formula, space group, system, theory, energy of filled surface states above the top of the valence band [eV]
Ba2Mg4V3N9, C2/c, (001) surface, ML-r²SCAN, 0.25
Ba3Nb2Te8, R-3m, (01-15) facet, ML-r²SCAN, 0.16
PrHfSbO6, P312, (0001) surface, ML-r2SCAN+U, 0.29
GaP3O9, C2221, (110) surface, ML-r²SCAN, 1.3
Cd4Zr3Se10, Pbca, (100) surface, ML-r²SCAN, 0.19
PdB2O4, I-42d, (001) facet, ML-r²SCAN, 0.38
MoGe7O16, Immm, (010) facet, ML-r²SCAN, 0.6
Na3CeF7, Cm, (111) facet, ML-r²SCAN, 0.33
Ca3Te2O, P-3m1, (10-11) facet, ML-r2SCAN+rVV10, 0.22
InAlO3, R-3, (01-12) facet, ML-r²SCAN, 0.50
BaNb2O6, C2/m, (201) surface, ML-r²SCAN, 0.54
Sr2CoSbO6, Cmm2, (110) surface, ML-r2SCAN+U, 0.23
BaZrGeO5, I4/mmm, (112) facet, ML-r²SCAN, 0.7
ScFeO3, R-3c, (11-20) facet, ML-r2SCAN+U, 0.28
NaGaSe2, I-4m2, (103) facet, ML-r2SCAN+rVV10, 0.21
CaSe7SO17, Pmc21, (110) facet, ML-r²SCAN, 0.29